Output of a DFT surrogate for real and hypothetical materials

Task: estimate the ML-r²SCAN+rVV10 with HSE06 band edges result for monoclinic Ga2O3(100) with a BaO(100) overlayer.
Answer: hole barrier from BaO into Ga2O3 1.79 eV

Q: What does ML-r²SCAN+rVV10 with HSE06 band edges give for HgCdTe2(001) [zincblende (100)] with an Y2Ti2O7(100) overlayer?
A: The hole barrier from Y2Ti2O7 into HgCdTe2 is -2.49 eV.

Task: estimate the ML-r²SCAN+rVV10 with HSE06 band edges result for P-3m1 CaZn2P2(0001) on I41/amd HfSiO4(110).
Answer: hole barrier from CaZn2P2 into HfSiO4 5.09 eV

Task: estimate the ML-r²SCAN+rVV10 with HSE06 band edges result for AlSb(110) with a Sc2O3(100) overlayer.
Answer: hole barrier from Sc2O3 into AlSb -3.35 eV

Task: estimate the ML-r²SCAN+rVV10 with HSE06 band edges result for SnSe(100) (Pnma) with a BaB2O4(11-20) overlayer, fit 2.
Answer: hole barrier from BaB2O4 into SnSe -3.26 eV

Q: What does ML-r²SCAN+rVV10 with HSE06 band edges give for LaTaO4(001) with a Bi2O2Te(103) overlayer, fit 2?
A: The hole barrier from Bi2O2Te into LaTaO4 is 2.70 eV.

Q: What does ML-r²SCAN+rVV10 with HSE06 band edges give for Tl2O(0001) with a Cu2O(110) overlayer?
A: The hole barrier from Cu2O into Tl2O is 0.33 eV.

Q: What does ML-r²SCAN+rVV10 with HSE06 band edges give for ZnO(0001)A with a Ba3Nb2O8(0001) overlayer?
A: The hole barrier from Ba3Nb2O8 into ZnO is -1.45 eV.

Q: What does ML-r²SCAN+rVV10 with HSE06 band edges give for BaMg2P2(0001) with a Si3Ge(112) [diamond structure (110)] overlayer, fit 2?
A: The hole barrier from Si3Ge into BaMg2P2 is 0.95 eV.

Task: estimate the ML-r²SCAN+rVV10 with HSE06 band edges result for F-43m TiNiSn(110) on I-42d CuAlS2(101).
Answer: hole barrier from TiNiSn into CuAlS2 0.98 eV

Task: estimate the ML-r²SCAN+rVV10 with HSE06 band edges result for Cs2P3(100) with a LiZnN(110) overlayer.
Answer: hole barrier from LiZnN into Cs2P3 -0.41 eV

Q: What does ML-r²SCAN+rVV10 with HSE06 band edges give for R-3m RbErO2(10-11) on I-42d CuGaS2(101), fit 2 (remark: 4f levels left out)?
A: The hole barrier from RbErO2 into CuGaS2 is -1.09 eV.